All values below are estimates from a machine-learned model of what the named method would give, not calculations or measurements. Some random noise has been added.

At the ML-predicted hybrid DFT (HSE06) level, the pair binding energy (energy cost of separating the pair) for neutral defects for the manganese-nitrogen pair (Mnᵢ–N(C)) in zincblende SiC is 1.2 eV.
For a system consisting of MgGa$_{2}$ on Ge(001) with substitutional C at the interface (remark: an idealized interface), the ML-predicted DFT (r2SCAN) dopant segregation energy (positive if the dopant prefers the semiconductor interior to every interface site) is about -1.0 eV.
For Sn(100)/PtSi(111) with Si at 1.00 monolayer coverage between film and substrate (remark: not checked against measurements), the ML-predicted DFT (r2SCAN) relaxed work of separation (cost per unit area of detaching the film, with the impurity on the more favourable face) is 0.77 J/m2.
Using ML-predicted hybrid DFT (HSE06), we find that the binding energy (positive if they attract) (between neutral defects) for the gold–nickel complex (Au_In–Niᵢ) in indium(III) phosphide is about 1.57 eV.
For the binding energy of the complex (neutral defects, isolated defects minus complex) of a pair made of Se-site Te and Ag in an interstitial position in 2H-WSe2, ML-predicted hybrid DFT (HSE06) yields about -0.1 eV.
The binding energy (positive if they attract) (between neutral defects) for the scandium-tungsten pair (Sc_i–W_Ce) in ceria (CeO2), according to ML-predicted hybrid DFT (HSE06), is 1.4 eV.
Evaluating the binding energy (positive if they attract) (between neutral defects) for the complex formed by substitutional Mg on the Hf site and substitutional Sn on the Hf site in ferroelectric orthorhombic hafnium dioxide with ML-predicted hybrid DFT (HSE06) gives about 0.6 eV.
If you need the interfacial work of separation for the TiN(001)-on-Mo$_{2}$C(111) interface carrying Mn at 13.6 atoms per nm² (remark: this method has passed no lab check, and failed one on pairs that react), ML-predicted r²SCAN+rVV10 gives 4.57 J/m2.
The relaxed work of adhesion for the Ag(001)-on-tungsten carbide-type TaN(10$\bar{1}$0) interface carrying 1.3e15 Cl atoms per square centimetre (remark: not checked against measurements), according to ML-predicted DFT (r2SCAN), is about 1.4 J/m2.
In this work, the pair binding energy for neutral defects (> 0 is attractive) for Fe at an interstitial site paired with a P vacancy in indium phosphide at the ML-predicted hybrid DFT (HSE06) level is 2.1 eV.
